Estimated by a model fitted to DFT

With ML-estimated r2SCAN+rVV10, we obtain for cobalt aluminide (110) with an erbium(101̄0) overlayer a work per unit area to separate the interface into two free surfaces of 3.28 J/m^2. With ML-estimated r2SCAN+rVV10, we obtain for CaPtO₃(110) with a CuBS₂(101) overlayer a work per unit area to separate the interface into two free surfaces of 1.65 J/m^2. Calculations on R-3m CsICl2(10-11) on F-43m NbRuSb(110) with ML-estimated r2SCAN+rVV10 yield a work per unit area to separate the interface into two free surfaces of 2.16 J/m^2. With ML-estimated r2SCAN+rVV10, we obtain for I4/mmm KAgO(110) on I41/a BaMoO4(101) a work per unit area to separate the interface into two free surfaces of 0.72 J/m^2. Calculations on calcium bromide (010) with an InGaAs₂(100) [zincblende (110)] overlayer with ML-estimated r2SCAN+rVV10 yield a work per unit area to separate the interface into two free surfaces of 0.3 J/m^2. With ML-estimated r2SCAN+rVV10, we obtain for tin telluride (100) with a niobium phosphide (103) overlayer (remark: this method failed a lab check: work of separation) a work per unit area to separate the interface into two free surfaces of 0.88 J/m^2. Calculations on Si₃Ge(110) [diamond structure (100)] with an antimony trisulfide (101) overlayer with ML-estimated r2SCAN+rVV10 yield a work per unit area to separate the interface into two free surfaces of 0.84 J/m^2. With ML-estimated r2SCAN+rVV10, we obtain for NaHoS₂(101̄4) with a palladium(100) overlayer (remark: this method failed a lab check: work of separation) a work per unit area to separate the interface into two free surfaces of 1.71 J/m^2. Calculations on zirconium dichloride (0001) with a ditellurium pentoxide (100) overlayer with ML-estimated r2SCAN+rVV10 yield a work per unit area to separate the interface into two free surfaces of 0.36 J/m^2. With ML-estimated r2SCAN+rVV10, we obtain for tantalum nitride (112̄0) [P6̄m2] with a ruthenium(101̄0) overlayer a work per unit area to separate the interface into two free surfaces of 4.38 J/m^2. Calculations on zirconium digermanide (010) with an Ir₃Si(101) overlayer with ML-estimated r2SCAN+rVV10 yield a work per unit area to separate the interface into two free surfaces of 3.88 J/m^2. With ML-estimated r2SCAN+rVV10, we obtain for nickel germanide (101) with a hexagonal lanthanum(0001) overlayer a work per unit area to separate the interface into two free surfaces of 3 J/m^2. Calculations on aluminum arsenide (110) with a silver aluminum sulfide (103) overlayer with ML-estimated r2SCAN+rVV10 yield a work per unit area to separate the interface into two free surfaces of 1.11 J/m^2. With ML-estimated r2SCAN+rVV10, we obtain for Pm-3n Nb3Au(100) on P4/mmm Ca3BN3(110) (remark: this method failed a lab check: work of separation) a work per unit area to separate the interface into two free surfaces of 2.31 J/m^2. Calculations on Pt₂Si₃(0001) with a trimolybdenum silicide (111) overlayer with ML-estimated r2SCAN+rVV10 yield a work per unit area to separate the interface into two free surfaces of 4.29 J/m^2. With ML-estimated r2SCAN+rVV10, we obtain for P63/mmc ScTe(10-10) on Fm-3m Co2FeAl(111) a work per unit area to separate the interface into two free surfaces of 2.15 J/m^2. With ML-estimated r2SCAN+rVV10, we obtain for Imm2 Cu2SnTe3(010) on Fddd SrN6(113) (remark: this method failed a lab check: work of separation) a work per unit area to separate the interface into two free surfaces of 0.28 J/m^2. Calculations on ceria(110) with a trigonal silicon nitride (101̄0) overlayer with ML-estimated r2SCAN+rVV10 yield a work per unit area to separate the interface into two free surfaces of 2.41 J/m^2. Calculations on potassium bismuth sulfide (112̄0) with a NaHoS₂(0001) overlayer with ML-estimated r2SCAN+rVV10 yield a work per unit area to separate the interface into two free surfaces of 0.51 J/m^2. With ML-estimated r2SCAN+rVV10, we obtain for tantalum hemicarbide (011̄1) with a Ta₂Se(001) overlayer a work per unit area to separate the interface into two free surfaces of 1.23 J/m^2. With ML-estimated r2SCAN+rVV10, we obtain for R-3m KBiS2(11-20) on P63mc CdSe(10-10) a work per unit area to separate the interface into two free surfaces of 0.46 J/m^2. Calculations on I4/mmm Y2BiO2(101) on Fm-3m SrO(100) with ML-estimated r2SCAN+rVV10 (remark: this method failed a lab check: work of separation) yield a work per unit area to separate the interface into two free surfaces of 1.1 J/m^2. Calculations on AlInN₂(100) [wurtzite (11-20)] with a SrPd₂(110) overlayer with ML-estimated r2SCAN+rVV10 (remark: this method failed a lab check: work of separation) yield a work per unit area to separate the interface into two free surfaces of 2.02 J/m^2. Calculations on lead sulfide (100) with an iron(110) overlayer with ML-estimated r2SCAN+rVV10 (remark: this method failed a lab check: work of separation) yield a work per unit area to separate the interface into two free surfaces of 2.15 J/m^2. With ML-estimated r2SCAN+rVV10, we obtain for strontium fluoride (110) with a rhodium(100) overlayer (remark: this method failed a lab check: work of separation) a work per unit area to separate the interface into two free surfaces of 0.59 J/m^2. Calculations on P42/mnm V8N(100) on P41212 Ti5Si4(001) with ML-estimated r2SCAN+rVV10 yield a work per unit area to separate the interface into two free surfaces of 4.51 J/m^2. With ML-estimated r2SCAN+rVV10, we obtain for strontium metaantimonate (101̄2) with a Ti₅Al₂C₃(0001) overlayer (remark: this method failed a lab check: work of separation) a work per unit area to separate the interface into two free surfaces of 4.6 J/m^2. With ML-estimated r2SCAN+rVV10, we obtain for LaCu₂(101̄0) with an indium monotelluride (111) overlayer a work per unit area to separate the interface into two free surfaces of 2.1 J/m^2. Calculations on PaAs(100) with a diiron boride (101) overlayer with ML-estimated r2SCAN+rVV10 yield a work per unit area to separate the interface into two free surfaces of 3.45 J/m^2. Calculations on dysprosium(101̄1) with a nickel antimonide (101̄1) overlayer with ML-estimated r2SCAN+rVV10 yield a work per unit area to separate the interface into two free surfaces of 3.15 J/m^2. With ML-estimated r2SCAN+rVV10, we obtain for Fm-3m Ni(110) on P42/mnm GeO2(100) (remark: this method failed a lab check: work of separation) a work per unit area to separate the interface into two free surfaces of 1.39 J/m^2. Calculations on BaCu₂Se₂(001) with an YIr₂(110) overlayer with ML-estimated r2SCAN+rVV10 (remark: this method failed a lab check: work of separation) yield a work per unit area to separate the interface into two free surfaces of 2.78 J/m^2.